Approximate values: calculated results with some random noise added.

When the Ru (10-13) GB (form II, 2× cell) with V_Ru (loose site) + V_Ru (tight site) is treated with approximate r2SCAN (Ansatz, relaxing), the ΔE_seg per defect is -0.93 eV.
Approximate r2SCAN predicts the ΔE_seg per defect for a Σ9(221) grain boundary in Ir with Si in hole 1 to be about -0.8 eV.
Density functional theory with approximate LDA (VASP, on a learned potential's structure) puts the ΔE_seg per defect for a 2× Rh Σ5(210) grain-boundary supercell with P inserted interstitially at site 1 at -1.81 eV.
For a Σ5(310) grain boundary in W with B in hole 1, in a 2-fold cell, the approximate r2SCAN ΔE_seg per defect is about -4.5 eV.
For the ΔE_seg per defect for a (20-23) grain boundary in Ru with O in hole 3, the approximate r2SCAN (Ansatz, on a learned potential's structure, grain ang: 16, mesh ang: 32) value is about -0.8 eV.
Result for the Cu Σ11(332) grain boundary with O at interstitial site 1, approximate LDA (VASP, on a learned potential's structure, mesh ang: 32) level, ΔE_seg per defect: about -1.35 eV.
The short answer is that the approximate r2SCAN ΔE_seg per defect for a Σ27(115) rhodium grain boundary with hydrogen segregated to interstitial position 1 and fluorine to both interstitial position 2 and the spacious substitutional position is about -1.92 eV.
In the case of a Σ3(111) grain boundary in Rh with P at interstitial site 1, the ΔE_seg per defect from approximate LDA (VASP, on a learned potential's structure, mesh ang: 32) is 0.01 eV.
In the case of the (10-12) ruthenium grain boundary containing an interstitial carbon impurity in cavity 1, the ΔE_seg per defect from approximate LDA (Quantum ESPRESSO, on a learned potential's structure) is -0.3 eV.
